Surrogate-model predictions

* 3C-SiC, Na_C substitution next to O at a C site: estimated HSE06 binding energy of the pair in charge state 0 2.38 eV